# Neural-network predictions for possibly hypothetical materials (not simulated directly)

| Crystal | Space group | System | Method | Remark | Result |
|---|---|---|---|---|---|
| CrNb7Si8O32 | I-42m | - | ML-r2SCAN | - | estimated band gap 0.08 eV |
| Si0.85Mg0.15O1.023N0.551 glass | - | - | ML-r2SCAN+rVV10 | a learned potential made the glass | dens. 2.68 g/cm^3 |
| monolayer GaS on NiTe2 | - | - | ML-r2SCAN+rVV10 with HSE06 band edges | this method failed a lab check | φ_Bn 0.98 eV |
| Sn3Rh2Ba | Cmcm, #63 | - | ML-r2SCAN | - | plasma frequency 3.10 eV |
| As5Sb14Te30Se51 glass | - | - | ML-HSE06 | a learned potential made the glass | estimated band gap excluding tail states 1.40 eV |
| C8H7FO3(310) surface | C2, #5 | - | ML-r2SCAN+rVV10 | - | surface energy γ 0.17 J/m^2 |
| Sn3Cu6Cd3Ho3LaS18(310) surface | Pmn21, #31 | - | ML-r2SCAN | 4f levels left out | ionization potential 5.07 eV |
| Li5Ce3S8 | R-3m | - | ML-PBEsol | - | ρ(300 K) 158 micro-ohm cm |
| Nb4OC4(100) surface | I4/m, #87 | - | ML-r2SCAN | - | surface energy γ 1.77 J/m^2 |
| amorphous Ta79Mg15Hf6 oxide | - | - | ML-r2SCAN+rVV10 | a learned potential made the glass | dens. 7.41 g/cm^3 |
| Y4SiSbSe2 | P-42m | - | ML-r2SCAN+rVV10 | - | plasma frequency 3.49 eV |
| largely disordered NiZr/a-ZrO2 stack | - | - | ML-r2SCAN | a learned potential made the glass | ideal work of separation with unrelaxed surfaces 4.23 J/m^2 |
| BiInBr2O8 | Fdd2, #43 | native oxygen interstitial | ML-r2SCAN+rVV10 with HSE06 band edges | further charges may be stable | trap level E_t − E_v (0/+1) 1.20 eV |
| SrHfB2O6(0001) surface | P-31c, #163 | - | ML-r2SCAN+rVV10 | - | surface energy γ 1.01 J/m^2 |
| PtSeS | R3m, #160 | - | ML-HSE06 with spin-orbit coupling where it matters, averaged at 300 K, over all directions | - | direction-averaged hole mass from HSE06 0.88 m₀ |
| PdO(101) surface | P42/mmc, #131 | - | ML-r2SCAN+rVV10 | - | surface energy γ 1.44 J/m^2 |
| SnPtLa3(021) surface | Cmcm, #63 | - | ML-PBEsol | - | workfunction 2.77 eV |
| Zn0.1875Mg0.8125Se/GaAs0.5625Sb0.4375 on InP(001) | - | - | ML-HSE06 + SOC | this method failed a lab check | conduction-band offset (second layer minus the first layer) -0.44 eV |
| spinel In2MgSe4 | - | - | ML-HSE06 with spin-orbit coupling where it matters, averaged at 300 K, over all directions | - | direction-averaged hole mass from HSE06 1.13 m₀ |
| Ti (0001) on top of KBr (110) | - | - | ML-r2SCAN+rVV10 | this method failed a lab check | ideal work of separation (W_sep) 0.72 J/m^2 |
| Tl4Er2S3O6 | P-3, #147 | - | ML-r2SCAN+D4 | - | bulk modulus B 48.6 GPa |
| Zn3Li3Sb2P15 | P21/c, #14 | - | ML-r2SCAN+rVV10 | - | estimated band gap 1.26 eV |
| Nb3Ca2O8(110) surface | C2/m, #12 | from the bulk band edges | ML-HSE06 | - | ionization potential 3.93 eV |
| amorphous Si81Zr19 oxynitride with 79% N | - | - | ML-r2SCAN with HSE06's shift | a learned potential made the glass; this method failed a lab check | estimated Tauc gap 3.54 eV |